Provenance: each value below was estimated by a machine-learned model emulating the named method, and none was calculated or measured. Some random noise has been added.

For reference, the ML-predicted HSE06 overall cluster binding energy (all species neutral, positive when more stable than the fully separated parts) for a vacant site bordered by one P and one Mg in substitutional positions in Si is 4.43 eV.
Checked the ML-predicted HSE06 neutral-state binding energy for Re occupying one Si site next to the Na_Si substitutional defect in Si (Fd-3m) and got 1.3 eV.
The defect-pair binding energy (all species neutral, positive for attraction) obtained with ML-predicted HSE06 for Al occupying one Ge site immediately neighbouring the La-on-Ge substitution in SiGe, ordered as zinc blende (the real alloy is random) is 0.7 eV.
The ML-predicted HSE06 data give the defect-pair binding energy for the nearest-neighbour pair of substitutional Mg on the Si site and a single vacancy in Si (remark: all defects neutral) as 2.8 eV.
Within the ML-predicted HSE06 approximation, the association energy (energy released on pairing, with all species neutral) for a pair of adjacent defects in SiGe comprising an extra Pt atom between lattice sites and Ca at a site normally held by Ge takes the value 2.49 eV.
